ML-r²SCAN gives ScRh2Si (Cmcm) a predicted band gap of 0.00 eV. ML-HSE06 with spin–orbit coupling predicts that GaAs0.25P0.75/In0.1875Al0.8125As0.375Sb0.625 on GaP(001) (remark: this method failed a lab check) has an electron barrier from the first layer into the second of -0.65 eV. ML-r2SCAN+rVV10 predicts that Rb2Pt3SnO6 (P-3m1) has an energy of formation of -1.20 eV per atom. ML-r2SCAN+rVV10 gives a-ITZO (Sn:Zn:In = 44:30:26) (remark: a learned potential made the glass) a Young's modulus of 115 GPa. ML-r²SCAN predicts that CoSi9 (R-3m) has a resistivity at 300 K of 24.8 μΩ cm. ML-r2SCAN+rVV10 predicts that Pbcm TlF(100) on Pca21 Bi2MoO6(100) (remark: this method failed a lab check) has a work of separation of 0.34 J/m². ML-HSE06 gives NaPd4(CO3)3(OH)3·3H2O (P63) a predicted band gap of 3.14 eV. ML-HSE06 gives the (010) surface of Ca2SiGeN4 (Pmn21) (from the bulk band edges) an ionization potential of 3.17 eV.